Machine-learning estimates, not calculations

crystal; functional; remark; work of separation [J/m²]
hexagonal ScTe(10-10) deposited on rhombohedral Bi2Se3(0001); ML-r2SCAN+rVV10; this method failed a lab check: work of separation; 0.29
CuZn(110) on AlN(11−20) (wurtzite structure); ML-r2SCAN+rVV10; this method failed its lab check; 1.57
Pnma NiSi(001) on Fm-3m HgF2(111); ML-r2SCAN+rVV10; this method failed a lab check: work of separation; 2.81
tetragonal TiAlN2(001) [rock salt (100)] deposited on cubic CoSi(100); ML-r2SCAN+rVV10; -; 2.49